Compound; Space group; Theory; ω_p,max [eV]
Ga9Pd3Ru3W8Au; R3m, #160; ML-r2SCAN; 2.92
Hf3NiPd2Ga3; P-62m, #189; ML-r2SCAN; 4.71
Ir6PtCu; C2/m; ML-r2SCAN; 4.74
BaMgPt2Mn; I-4m2, #119; ML-r2SCAN; 3.68
Ti9N8; P1, #1; ML-r2SCAN; 2.95
Hf2TiNi4Pd2; Pca21; ML-r2SCAN; 2.88
Al2Si3Bi3Rh2; I4mm, #107; ML-r2SCAN; 4.30
GaNi6Sn; P4/mmm; ML-r2SCAN; 2.75
YMo; Cmcm, #63; ML-r2SCAN; 4.42
La2Rh4OGe3; P-4m2, #115; ML-r2SCAN; 3.76
VCuZn2; I4/mmm; ML-r2SCAN; 4.56
Mg2Ta2VFe; Cmm2; ML-r2SCAN; 3.68